Source of all values: a machine-learned model estimating the named method's output, not calculations or measurements. Some random noise has been added.

The surrogate HSE06 number for the total vacancy-dopant binding energy of the BSiV cluster in germanium (remark: all defects neutral) is 0.2 eV.
With surrogate HSE06, the full dissociation energy (cost of separating the cluster into a vacancy and individual dopants, all neutral) for the Si2In2V cluster in germanium is about 2.2 eV.
In the surrogate HSE06 description of an extra vanadium atom between lattice sites trapped by a complex of one vacancy and three S on adjoining lattice sites in silicon, the sequential binding energy (energy with which the preformed neutral cluster holds one further neutral interstitial) is about 1.37 eV.
The surrogate HSE06 result for the association energy (energy released on pairing, with all species neutral) of the nearest-neighbour configuration of the Sb_Ge substitutional defect and C substituting for Ge in germanium is 0.2 eV.
Here the overall cluster binding energy (all species neutral, positive when more stable than the fully separated parts) for the GaMg3V complex in silicon is given by surrogate HSE06 as about 6.3 eV.
The surrogate HSE06 defect-pair binding energy for one vanadium atom in place of a host Ge atom and one S atom in place of a host Ge atom in adjacent positions in the Ge lattice (remark: all defects neutral) is 1.70 eV.
